Estimated by a model fitted to DFT

[ML-estimated r²SCAN+rVV10] Ni2B(211) [I4/mcm] covered by TaN(10-10) [P-6m2]: ideal work of separation = 2.63 J m-2
[ML-estimated r²SCAN+rVV10] Al3Sc(111) on TaC(110) (rock salt structure) (remark: this method has passed no lab check, and failed one on pairs that react): ideal work of separation = 3.65 J m-2
[ML-estimated r²SCAN+rVV10] TaS2(0001) [P6_3/mmc] covered by V(100) [Im-3m]: ideal work of separation = 3.15 J m-2
[ML-estimated r²SCAN+rVV10] FeSe2(001) [Pnnm] covered by Sn(100) [I4_1/amd] (remark: this method failed a lab check: work of separation): ideal work of separation = 1.13 J m-2
[ML-estimated r²SCAN+rVV10] TiTe2(0001) [P-3m1] covered by Ti6Ge5(011) [Ibam]: ideal work of separation = 1.5 J m-2
[ML-estimated r²SCAN+rVV10] Si(110) [Fd-3m] covered by Zr(0001) [P6_3/mmc] (remark: this method failed a lab check: work of separation): ideal work of separation = 3.56 J m-2
[ML-estimated r²SCAN+rVV10] TiSi(110) [Pnma] covered by MoC(10-11) [P-6m2]: ideal work of separation = 3.83 J m-2
[ML-estimated r²SCAN+rVV10] Ta4N5(100) [I4/m] covered by TaB(001) [Cmcm]: ideal work of separation = 3.74 J m-2
[ML-estimated r²SCAN+rVV10] WP2(010) [Cmc2_1] covered by Ni3C(01-12) [R-3c]: ideal work of separation = 3.28 J m-2
[ML-estimated r²SCAN+rVV10] P4/mmm PdHg(101) on C2/m CuAl(10-1): ideal work of separation = 2.47 J m-2
[ML-estimated r²SCAN+rVV10] P-6m2 NbN(10-12) on I-4 Ni3P(110): ideal work of separation = 3.59 J m-2
[ML-estimated r²SCAN+rVV10] CdF2(111) [Fm-3m] covered by YSi2(11-20) [P6/mmm] (remark: this method failed a lab check: work of separation): ideal work of separation = 0.92 J m-2